Machine-learning estimates, not calculations

Task: estimate the ML-predicted r²SCAN result for La migration by the vacancy mechanism in AlAs (F-43m) (zinc-blende, on Al's site, paired with a vacancy of Al, charge -3).
Answer: migration barrier 2.34 eV

Task: estimate the estimated HSE06 result for Mn migration by the interstitial mechanism in GaAs (F-43m) (zinc-blende, charge 0).
Answer: migration barrier 0.41 eV

Q: What does ML-estimated r²SCAN give for Ga hopping between interstitial positions in diamond-cubic carbon (triply positive)?
A: The migration barrier is 2.36 eV.

Q: What does ML-estimated r²SCAN give for vacancy-assisted diffusion of substitutional Cr on Co sites in hcp cobalt?
A: The migration barrier is 0.77 eV.

Q: What does estimated r²SCAN give for S migration by the interstitial mechanism in GaSb (F-43m) (zinc-blende, charge 0)?
A: The migration barrier is 0.75 eV.

Q: What does ML-predicted r²SCAN give for vacancy-assisted diffusion of substitutional F on O sites in tetragonal strontium titanate (triply positive)?
A: The migration barrier is 0.63 eV.

Q: What does ML-estimated r²SCAN give for vacancy-assisted diffusion of substitutional Fe on In sites in bixbyite indium oxide (doubly positive)?
A: The migration barrier is 2.66 eV.

Task: estimate the ML-predicted r²SCAN result for Ni hopping between interstitial positions in rhombohedral lanthanum aluminate (triply positive).
Answer: migration barrier 2.55 eV

Q: What does ML-r²SCAN give for vacancy-assisted diffusion of substitutional Zr on C sites in 4H-silicon carbide (net charge 0)?
A: The migration barrier is 5.14 eV.

Q: What does ML-estimated r²SCAN give for vanadium hopping between interstitial positions in ordered zinc-blende Si0.5Ge0.5 (singly positive)?
A: The migration barrier is 1.08 eV.

Task: estimate the ML-HSE06 result for Cu hopping between interstitial positions in θ-alumina (doubly positive).
Answer: migration barrier 0.32 eV

Task: estimate the ML-estimated r²SCAN result for I hopping between interstitial positions in zinc-blende boron nitride (singly negative).
Answer: migration barrier 2.67 eV

Q: What does ML-r²SCAN give for vanadium hopping between interstitial positions in rutile titanium dioxide (doubly positive)?
A: The migration barrier is 1.38 eV.

Q: What does estimated r²SCAN give for vacancy-assisted diffusion of substitutional Fe on Hf sites in polar orthorhombic hafnium oxide (net charge 0)?
A: The migration barrier is 2.74 eV.

Task: estimate the surrogate r²SCAN result for Pd hopping between interstitial positions in rutile germanium dioxide (triply positive).
Answer: migration barrier 1.14 eV

Task: estimate the ML-HSE06 result for Mn migration by the interstitial mechanism in ZnTe (F-43m) (zinc-blende, charge +1).
Answer: migration barrier 0.49 eV

Q: What does ML-predicted r²SCAN give for Fe hopping between interstitial positions in rhombohedral yttrium oxyfluoride (doubly positive)?
A: The migration barrier is 2.16 eV.

Q: What does surrogate HSE06 give for Se hopping between interstitial positions in wurtzite gallium nitride (net charge 0)?
A: The migration barrier is 1.34 eV.

Task: estimate the ML-estimated r²SCAN result for vanadium hopping between interstitial positions in zinc-blende boron arsenide (net charge 0).
Answer: migration barrier 2.48 eV

Task: estimate the estimated r²SCAN result for Co migration by the interstitial mechanism in Si2N2O (Cmc21) (orthorhombic, charge +3).
Answer: migration barrier 0.68 eV

Q: What does ML-r²SCAN give for vacancy-assisted diffusion of substitutional Ni on C sites in rock-salt titanium carbide?
A: The migration barrier is 4.42 eV.

Task: estimate the ML-r²SCAN result for Sn hopping between interstitial positions in bixbyite scandium oxide (doubly positive).
Answer: migration barrier 1.67 eV

Task: estimate the estimated r²SCAN result for Sn hopping between interstitial positions in fluorite-type calcium fluoride (net charge +4).
Answer: migration barrier 2.49 eV

Task: estimate the ML-HSE06 result for Si hopping between interstitial positions in zinc-blende ZnS (doubly positive).
Answer: migration barrier 0.94 eV